compound & symmetry & case & theory & ionization potential [eV] \\
\hline
orthorhombic BaSr3O4(061) & Cmmm & - & ML-DFT-r2SCAN & 3.49 \\
triclinic C8H7NO4S(10-1) & P-1 & - & ML-r2SCAN+rVV10 & 5.87 \\
orthorhombic GeRu2O6(001) & Immm & - & ML-DFT-r2SCAN & 6.18 \\
trigonal Ba3Te2Se(10-12) & P-3m1 & - & ML-DFT-r2SCAN & 4.46 \\
orthorhombic KAlSe4(001) & P2_12_12_1 & - & ML-r2SCAN+rVV10 & 4.70 \\
monoclinic Sr2SiSb2Se7(11-1) & P2_1/m & - & ML-r2SCAN+rVV10 & 5.12 \\
rhombohedral MgAl2O4(11-20) & R3m & - & ML-DFT-PBEsol & 6.09 \\
rhombohedral Be2Zn2SiAg2Te4S3(01-18) & R3 & - & ML-DFT-r2SCAN & 5.57 \\
monoclinic Ca3HfCdSiO8(111) & C2/c & - & ML-DFT-r2SCAN & 5.16 \\
AcMgAgAs2 & P3m1 & (11-20) surface & ML-r2SCAN+rVV10 & 4.17 \\
monoclinic Sc2Cr2O7(112) & C2/m & - & ML-r2SCAN+U & 5.79 \\
monoclinic K3GeOF5(10-1) & P2_1 & - & ML-DFT-r2SCAN & 5.32 \\
tetragonal Mg3Mn2Zn2In3Te10(112) & I4/mcm & - & ML-DFT-r2SCAN & 4.94 \\
orthorhombic NaMnVO4(100) & Cmm2 & - & ML-r2SCAN+U & 4.69 \\
La9CeMgTe12Br9 & P-31c & (0001) surface & ML-r2SCAN+rVV10 & 5.69 \\
monoclinic Lu2S3(001) & P2_1/m & - & ML-r2SCAN+rVV10 & 6.45 \\
tetragonal SrCdMg2O4(110) & I-42m & - & ML-DFT-r2SCAN & 4.83 \\
monoclinic RbSc(SO4)2(20-1) & C2/m & - & ML-r2SCAN+rVV10 & 7.38 \\
rhombohedral SnSiF6(01-12) & R-3 & - & ML-DFT-r2SCAN & 8.39 \\
orthorhombic ZrO2(001) & Pbca & - & ML-DFT-r2SCAN & 7.55 \\
La6HgGe2S14 & P3 & (01-11) surface & ML-r2SCAN+rVV10 & 5.56 \\
SeO3 & P21/c & (101) surface & ML-DFT-r2SCAN & 9.39 \\
cubic Rh2Zr2O7(111) & Fd-3m & - & ML-DFT-PBEsol & 5.17 \\
RbVN2 & I-42d & (101) surface & ML-r2SCAN+rVV10 & 2.91 \\